ML estimates for possibly hypothetical materials (not simulated directly):

Compound & Symmetry & System & Functional & Remark & Result \\
\hline
As3 Sc4 Te1 & Pbcm, orthorhombic & - & ML-DFT (PBEsol) & - & shear elastic modulus 55 GPa \\
Nd1 O20 Pr7 Sn4 & P2$_1$/m, monoclinic & - & ML-HSE06 hybrid DFT & 4f levels left out & estimated band gap E$_g$ 4.41 eV \\
AgCo2O4 & C2/m & - & ML-r2SCAN+U & - & estimated band gap E$_g$ 0.05 eV \\
Cs2ThO3 & Cmcm & interstitial Cs, in the growth that favours it most & ML-r2SCAN with HSE06 band edges & further charges may be stable & formation energy with the Fermi level at midgap 0.73 eV \\
In4 Pd3(20$\bar{1}$) surface & C2/m, monoclinic & - & ML-r2SCAN meta-GGA & - & γ$_{surf}$ 0.92 J/m^2 \\
Ga(010) on a LaInO$_3$(001) substrate & - & - & ML-r2SCAN+rVV10 with HSE06 band edges & - & electron barrier height 1.23 eV \\
amorphous As9Si11Te44Se36 & - & - & ML-r2SCAN+D3 & a learned potential made the glass & formation energy per atom -0.05 eV per atom \\
amorphous SiO$_2$–HfO$_2$ dielectric stack incorporating a layer of Nb–Ce–O with cation fractions of 75% Nb and 25% Ce & - & - & ML-r2SCAN meta-GGA & a learned potential made the glass; this method failed a lab check; the HfO2 is largely crystalline & ΔVt -0.384 V \\